{"compound": "amorphous 41.4Nb₂O₅-38.7Sc₂O₃-19.8WO₃ (mol%)", "method": "ML-r2SCAN with HSE06's shift", "remark": "a learned potential made the glass; this method failed a lab check", "predicted Tauc gap [eV]": 4.25}
{"compound": "amorphous Sb₂₄Ge₁₃Se₆₃", "method": "ML-r2SCAN with HSE06's shift", "remark": "a learned potential made the glass; this method failed a lab check", "predicted Tauc gap [eV]": 1.61}
{"compound": "amorphous Y46Al43Zr11 oxynitride with 50% N", "method": "ML-r2SCAN with HSE06's shift", "remark": "a learned potential made the glass; this method failed a lab check", "predicted Tauc gap [eV]": 3.54}
{"compound": "amorphous Al₁₉Sn₅Ga₄Te₇₂", "method": "ML-r2SCAN with HSE06's shift", "remark": "a learned potential made the glass; this method failed a lab check", "predicted Tauc gap [eV]": 0.72}
{"compound": "amorphous Si₀.₅₇Al₀.₄₃O₀.₁₇₅N₁.₀₇₃", "method": "ML-r2SCAN with HSE06's shift", "remark": "a learned potential made the glass; this method failed a lab check", "predicted Tauc gap [eV]": 4.56}
{"compound": "amorphous 60In₂O₃-30.4SiO₂-9.6GeO₂ (mol%)", "method": "ML-r2SCAN with HSE06's shift", "remark": "a learned potential made the glass; this method failed a lab check", "predicted Tauc gap [eV]": 2.65}
{"compound": "amorphous Al82Si15Hf3 oxide", "method": "ML-r2SCAN with HSE06's shift", "remark": "a learned potential made the glass; this method failed a lab check", "predicted Tauc gap [eV]": 5.92}
{"compound": "amorphous 92GeO₂-8HfO₂ (mol%)", "method": "ML-r2SCAN with HSE06's shift", "remark": "a learned potential made the glass; this method failed a lab check", "predicted Tauc gap [eV]": 4.91}
{"compound": "amorphous 51.5Al₂O₃-48.5WO₃ (mol%)", "method": "ML-r2SCAN with HSE06's shift", "remark": "a learned potential made the glass; this method failed a lab check", "predicted Tauc gap [eV]": 4.32}
{"compound": "amorphous Ge₂₀Te₇S₇₃", "method": "ML-r2SCAN with HSE06's shift", "remark": "a learned potential made the glass; this method failed a lab check", "predicted Tauc gap [eV]": 2.01}
{"compound": "amorphous 39.9Al₂O₃-46.2ZrO₂-14SiO₂ (mol%)", "method": "ML-r2SCAN with HSE06's shift", "remark": "a learned potential made the glass; this method failed a lab check", "predicted Tauc gap [eV]": 5.53}
{"compound": "amorphous Si40N37Al23 oxide", "method": "ML-r2SCAN with HSE06's shift", "remark": "a learned potential made the glass; this method failed a lab check", "predicted Tauc gap [eV]": 5.02}